Values estimated by a neural network for known or invented materials:

a-As₂₃Ge₁₇Sb₇Se₅₃ / ML-r²SCAN+rVV10 (remark: a learned potential made the glass) / formation energy per atom (E_form): -0.1 eV per atom
amorphous 47Ta₂O₅–29Al₂O₃–24La₂O₃ (mol%) / ML-r²SCAN+rVV10 (remark: a learned potential made the glass) / formation energy per atom (E_form): -3.3 eV per atom
a-Si₀.₉₂Sr₀.₀₈O₁.₃₄₉N₀.₃₈₁ / ML-r²SCAN+rVV10 (remark: a learned potential made the glass) / formation energy per atom (E_form): -2.5 eV per atom
amorphous 59ZnO–18WO₃–15MgO–8SiO₂ (mol%) / ML-r²SCAN+rVV10 (remark: a learned potential made the glass) / formation energy per atom (E_form): -2.1 eV per atom
amorphous Zr56Mo24Cu10B10 / ML-r²SCAN (remark: a learned potential made the glass) / formation energy per atom (E_form): 0.0 eV per atom
a-Ge₅₀Sn₂₁Se₂₉ / ML-r²SCAN+rVV10 (remark: a learned potential made the glass) / formation energy per atom (E_form): 0.0 eV per atom
amorphous Fe₄₇Hf₂₀Ti₃₃ alloy / ML-r²SCAN (remark: a learned potential made the glass) / formation energy per atom (E_form): 0.0 eV per atom
amorphous Ge37Sb30S33 / ML-r²SCAN+rVV10 (remark: a learned potential made the glass) / formation energy per atom (E_form): 0.0 eV per atom
a-Si₅₃Mo₃₄H₁₃ (ρ = 2.190 g/cm³) / ML-r²SCAN+rVV10 (remark: a learned potential made the glass) / formation energy per atom (E_form): 0.1 eV per atom
a-Sb₁₂Ge₃Se₇₂S₁₃ / ML-r²SCAN+rVV10 (remark: a learned potential made the glass) / formation energy per atom (E_form): 0.0 eV per atom
amorphous In52Sr48 oxide / ML-r²SCAN+rVV10 (remark: a learned potential made the glass) / formation energy per atom (E_form): -2.3 eV per atom
a-Hf₉₆H₄ (ρ = 2.503 g/cm³) / ML-r²SCAN+rVV10 (remark: a learned potential made the glass) / formation energy per atom (E_form): 0.2 eV per atom
a-Si₀.₃₇Y₀.₃₅B₀.₂₈O₀.₇₀₇N₀.₆₅₂ / ML-r²SCAN+rVV10 (remark: a learned potential made the glass) / formation energy per atom (E_form): -2.3 eV per atom
a-Ag₃Te₈₉S₈ / ML-r²SCAN+rVV10 (remark: a learned potential made the glass) / formation energy per atom (E_form): 0.1 eV per atom
amorphous Ni₅₄W₂₆Ir₉Na₁₁ alloy / ML-r²SCAN (remark: a learned potential made the glass) / formation energy per atom (E_form): 0.2 eV per atom
amorphous Fe77Co17Ti6 / ML-r²SCAN (remark: a learned potential made the glass) / formation energy per atom (E_form): 0.1 eV per atom